All results below come from a machine-learned surrogate that estimates what the named method would give; none is a calculation or measurement. Some random noise has been added.

Our estimated HSE06 estimate of the binding energy (positive if they attract) (between neutral defects) for a defect pair of a Fe interstitial defect and Sb substituting for O in A-lanthanum oxide is 3.9 eV.
With the estimated HSE06 functional, the binding energy (positive if they attract) (between neutral defects) for interstitial Au next to interstitial Ti in ZnTe (F-43m) works out to about 1.16 eV.
The estimated HSE06 value of the complex binding energy (isolated defects minus complex) for neutral pair from neutral constituents for a S_O-Hf_i pair in m-hafnia is 0.89 eV.
Q: What is the estimated HSE06 Eb for neutral defects (> 0 is attractive) for the O(Sb)-Bi(Sb) complex in GaSb-I? A: 0.6 eV.
For the molybdenum interstitial adjacent to a cobalt-for-tungsten substitution in 2H-WSe2, estimated HSE06 gives the Eb (neutral pair from neutral constituents, positive = bound) as 3.9 eV.
Estimated HSE06 puts the binding energy Eb (positive means attraction) for neutral defects for Si on In's site next to interstitial Al in zinc-blende InP (F-43m) at 0.43 eV.
For Nb on the W sublattice and B occupying one W site in adjacent positions in the monolayer WS$_2$ lattice, the neutral-state binding energy at the estimated HSE06 level of theory is about 0.9 eV.
Property: association energy (neutral pair from neutral constituents, energy released on pairing); system: the N–Cr complex (N_O–Crᵢ) in cassiterite (SnO₂); estimated HSE06 value: about 3.3 eV.
